Learned estimates of DFT results for possibly hypothetical materials:

Within ML-r2SCAN with HSE06 band edges, LaB6 on α-Ga2O3(0001) (remark: this method failed a lab check) is found to have an electron Schottky barrier of 0.25 eV.
the Ir₂Si/Ga₂AsP (110) metal-semiconductor junction was studied in ML-r2SCAN with HSE06 band edges (remark: this method failed a lab check), where its electron Schottky barrier equals 1.02 eV.
Within ML-r2SCAN with HSE06 band edges, OsB2 on ZnO(10-10) (remark: this method failed a lab check) is found to have an electron Schottky barrier of -0.24 eV.
the IrGe/diamond (001) metal-semiconductor junction was studied in ML-r2SCAN with HSE06 band edges (remark: this method failed a lab check), where its electron Schottky barrier equals 4.75 eV.